Estimated by a model fitted to DFT

With ML-HSE06, we obtain for the Ag_Hf-Al_Zr pair in HfZrO4 (space group Pc) (an ordered alloy) a pair binding energy for a Fermi level at the host's own trapped hole's level of 0.86 eV.
Calculations on substitutional Ti on the Hf site paired with a single Fe interstitial at nearest-neighbour distance in monoclinic HfO2 with estimated HSE06 yield a pair binding energy at total charge +3 of 0.45 eV.
With ML-predicted HSE06, we obtain for the first-neighbour pair formed by one K atom in an interstitial position and the V_O defect in rutile GeO2 a neutral-state association energy of 0.69 eV.
With estimated HSE06, we obtain for one Si atom in place of a host Sc atom directly beside the Co_i defect in bixbyite Sc2O3 a binding energy associated with Si_Sc(+1) + Co_i(0) → Si_Sc–Co_i(+1) of 0.83 eV.
Calculations on a Cl atom occupying a C site beside Al in place of one Si atom in 4H-SiC (space group P63mc) with estimated HSE06 yield a binding energy of the -1 complex of 0.91 eV.
With ML-HSE06, we obtain for the Ta_Cu-V_O pair in Cu2O (space group Pn-3m) a binding energy (Fermi level at the conduction band's bottom) of 0.29 eV.
With ML-estimated HSE06, we obtain for the Cl_Sb-Cl_Sb pair in zinc-blende GaSb a binding energy of the neutral pair of 0.69 eV.
With surrogate HSE06, we obtain for lanthanum substituting for indium paired with zinc replacing an indium atom in bixbyite In2O3 a defect-pair binding energy for La_In(0) + Zn_In(-1) → La_In–Zn_In(-1) of 0.19 eV.
Calculations on the Cl_O-H_i pair in theta-Al2O3 (space group C2/m) with surrogate HSE06 yield a pair binding energy for a Fermi level at mid-gap of -0.2 eV.
With estimated HSE06, we obtain for an interstitial Li atom next to the Si_Ga substitutional defect in CuAu-I ordered InGaAs2 (an ordered alloy) a binding energy (attraction positive) for Si_Ga(+1) + Li_i(+1) → Si_Ga–Li_i(+2) of -0.37 eV.
With ML-HSE06, we obtain for the nearest-neighbour configuration of the Zr-on-Ga substitution and C occupying one N site in wurtzite GaN a binding energy of the complex formed via C_N(-1) + Zr_Ga(+1) → C_N–Zr_Ga(0) of 0.5 eV.
Calculations on a Ca atom occupying a Si site next to substitutional Y on the Si sublattice in ZrSiO4 (space group I41/amd) with estimated HSE06 yield a binding energy (positive if they attract) (Fermi level at mid-gap) of -0.55 eV.
With ML-predicted HSE06, we obtain for the Be interstitial directly beside a single Br atom replacing O in rutile TiO2 (space group P42/mnm) a binding energy of the complex formed via Br_O(+3) + Be_i(+2) → Br_O–Be_i(+5) of -0.18 eV.
With ML-estimated HSE06, we obtain for the N interstitial adjacent to one Cl atom in an interstitial position in β-Ga2O3 (space group C2/m) an energy gain upon Cl_i(+1) + N_i(0) → Cl_i–N_i(+1) of 0.59 eV.
Calculations on one Si atom in place of a host Ga atom as a nearest neighbour of the Se_As substitutional defect in zinc-blende GaAs (space group F-43m) with ML-estimated HSE06 yield a binding energy of the complex formed via Se_As(+1) + Si_Ga(+1) → Se_As–Si_Ga(+2) of -0.57 eV.
Calculations on the Sc_Al-Zr_Al complex in wurtzite AlN (space group P63mc) with ML-estimated HSE06 yield an energy released by the reaction Sc_Al(0) + Zr_Al(0) → Sc_Al–Zr_Al(0) of 0.35 eV.
With ML-HSE06, we obtain for the Ta-on-Be substitution and Br substituting for O side by side in wurtzite BeO (space group P63mc) a fixed-charge binding energy (q = +2) of -0.22 eV.
Calculations on the Mg_Sn-Zn_Sn pair in rutile SnO2 with ML-predicted HSE06 yield a binding energy, neutral complex from neutral partners of 1.54 eV.
Calculations on Cu substituting for Zr as a nearest neighbour of the Zr vacancy in monoclinic ZrO2 with ML-HSE06 yield a binding energy (positive if they attract) (Cu_Zr(-2) + v_Zr(-4) → Cu_Zr–v_Zr(-6)) of -0.55 eV.
Calculations on the nearest-neighbour pair of a single N atom replacing Si and a vacancy on the N sublattice in orthorhombic Si2N2O with estimated HSE06 yield a binding energy (positive if they attract) (N_Si(-3) + v_N(-1) → N_Si–v_N(-4)) of 0.13 eV.
Calculations on the first-neighbour pair formed by a single As vacancy and the As vacancy in zinc-blende AlAs with ML-HSE06 yield a neutral complex dissociation energy of 1.3 eV.
Calculations on a complex of nitrogen substituting for silicon and an iron atom at an interstitial site in silicon with estimated HSE06 yield a binding energy (positive if they attract) (between neutral defects) of 1.31 eV.
Calculations on Al at a site normally held by In adjacent to an interstitial H atom in zinc-blende InP with ML-HSE06 yield a pair binding energy (Al_In(0) + H_i(+1) → Al_In–H_i(+1)) of 0.15 eV.
Calculations on the Cr_i-Si_i complex in β-Si3N4 with ML-predicted HSE06 yield a charge-neutral pair binding energy of 2.34 eV.
With surrogate HSE06, we obtain for lithium at a molybdenum site paired with a Cu_i interstitial in bulk 2H-MoS2 a fixed-charge binding energy (q = 0) of 1.23 eV.
Calculations on a single La atom replacing Mg and one B atom in place of a host Mg atom side by side in rock-salt MgO with ML-HSE06 yield a binding energy (positive if they attract) (B_Mg(+1) + La_Mg(+1) → B_Mg–La_Mg(+2)) of 0.13 eV.
With surrogate HSE06, we obtain for Ca on Zn's site next to Fe on Ga's site in InGaZnO4 (space group P2/m) (an ordered alloy) a binding energy (positive if they attract) (Ca_Zn(0) + Fe_Ga(+1) → Ca_Zn–Fe_Ga(+1)) of 0.19 eV.
With surrogate HSE06, we obtain for Al at a Ca site paired with an Al_Ca substitution in CaF2 (space group Fm-3m) a binding energy (positive if they attract) (Fermi level at the conduction band's bottom) of 0.18 eV.
With estimated HSE06, we obtain for an extra, interstitial H atom beside P substituting for C in diamond a binding energy for E_F pinned at the valence band's top of -1.22 eV.
With ML-estimated HSE06, we obtain for bromine substituting for oxygen next to hafnium on the silicon site in alpha-quartz SiO2 (space group P3221) a binding energy (positive if they attract) (between neutral defects) of 0.71 eV.
Calculations on the nearest-neighbour configuration of W at an interstitial site and a single Cd atom replacing W in bulk 2H-WSe2 with ML-HSE06 yield a pair binding energy (Cd_W(-2) + W_i(+2) → Cd_W–W_i(0)) of 2.19 eV.
Calculations on a single Y atom replacing La as a nearest neighbour of Zn substituting for La in hexagonal La2O3 (space group P-3m1) with ML-HSE06 yield a binding energy of the pair in charge state -1 of 0.16 eV.